Estimated by a model fitted to DFT

Crystal  Symmetry  System  Method  Remark  Result
2H-MoS2  -  1NN complex of interstitial F with Ta on the Mo sublattice  ML-estimated HSE06  shallow levels aren't counted  CBM-referenced depth of ε(-1/-2) 1.08 eV
SiGe, ordered as zinc blende (the real alloy is random)  -  P on Ge's site next to Sc on Ge's site  estimated HSE06  -  Fermi-level-dependent binding energy at the conduction band's bottom 0.46 eV
hexagonal La2O3  P-3m1  F on the O sublattice paired with the S_O substitutional defect at nearest-neighbour distance  surrogate HSE06  -  binding energy for all-neutral constituents 0.22 eV
rutile SnO2  -  La on Sn's site next to Mn on Sn's site  ML-predicted HSE06  shallow levels aren't counted  transition level above valence band (+1/0) 0.82 eV
wurtzite AlN  P63mc  In on Al's site next to interstitial O  ML-estimated HSE06  -  binding energy of the complex formed via In_Al(0) + O_i(-2) → In_Al–O_i(-2) 0.23 eV
zinc-blende AlAs  -  substitutional Hf on the Al sublattice paired with Se on the As site  ML-predicted HSE06  shallow levels aren't counted  transition level above valence band (+1/0) 1.84 eV
monoclinic ZrO2  -  nearest-neighbour pair of interstitial C and one Mn atom in an interstitial position  ML-predicted HSE06  shallow levels aren't counted  +7/+6 level relative to the VBM 1.31 eV
alpha-quartz SiO2  -  gallium at a silicon site paired with niobium replacing a silicon atom  estimated HSE06  shallow levels aren't counted  distance of the +1/0 level below the conduction band 7.19 eV
bixbyite In2O3  -  nearest-neighbor pair of substitutional selenium on the oxygen sublattice and boron replacing an indium atom  ML-HSE06  -  energy lowering upon pairing, B_In(0) + Se_O(+2) → B_In–Se_O(+2) 1.63 eV
3C-GaP  -  Y_Ga substitution beside a Se atom occupying a P site  ML-HSE06  -  neutral-state association energy 0.13 eV
beta-Si3N4  P63/m  extra Na atom between lattice sites paired with the Hf_Si substitutional defect at nearest-neighbour distance  ML-estimated HSE06  shallow levels aren't counted  transition level for -1/-2 relative to the VBM 5.56 eV
SrTiO3  -  +2 state of interstitial Cd, tetragonal  ML-predicted HSE06  -  energy barrier for diffusion (excluding formation) 0.94 eV
zinc-blende InP  F-43m  single P vacancy as a nearest neighbour of B substituting for In  surrogate HSE06  shallow levels aren't counted  transition level above valence band (+1/0) 1.27 eV
rutile TiO2  P42/mnm  nearest-neighbor pair of Nb on the Ti site and Mg in place of one Ti atom  surrogate HSE06  -  fixed-charge binding energy (q = -2) 0.05 eV
GeO2  P3121  Cd migration by the interstitial mechanism, α-quartz, charge +2  ML-estimated r2SCAN  -  hopping barrier for long-range diffusion 0.31 eV
bixbyite Sc2O3  -  interstitial Co next to a N interstitial  ML-HSE06  shallow levels aren't counted  +2/+1 level relative to the VBM 2.08 eV
ZnO  -  substitutional C on the O sublattice diffusing with a O vacancy [+2], wurtzite  ML-r2SCAN  -  hopping barrier for long-range diffusion 1.57 eV
hafnon, HfSiO4  -  single Ga atom replacing Hf and substitutional N on the O site on neighbouring sites  estimated HSE06  -  charge-conserving binding energy for Ga_Hf(-3) + N_O(-1) → Ga_Hf–N_O(-4) -1.27 eV
Si2N2O  Cmc21  Ga on Si's site next to Si on O's site  ML-predicted HSE06  shallow levels aren't counted  location of ε(+2/+1) above the valence band edge 1.21 eV
zinc-blende GaAs  -  extra Li atom between lattice sites paired with one Cl atom in place of a host As atom at nearest-neighbour distance  ML-predicted HSE06  shallow levels aren't counted  transition level above valence band (+3/+1) 0.56 eV
m-HfO2  -  nearest-neighbour configuration of one As atom in place of a host Hf atom and the Cu interstitial  estimated HSE06  -  E_B (neutral) 3.02 eV
hexagonal BN  -  nearest-neighbor pair of a Re_B substitution and nitrogen substituting for boron  ML-HSE06  -  binding energy of the pair in charge state 0 1.75 eV
C-type Y2O3  -  Ge_Y-C_i pair  ML-HSE06  shallow levels aren't counted  depth of the +5/+3 level below the CBM 4 eV
wurtzite GaN  P63mc  nearest-neighbour configuration of Ti substituting for Ga and one Al atom in place of a host Ga atom  ML-estimated HSE06  shallow levels aren't counted  +1/0 ionization level above the VBM 2.85 eV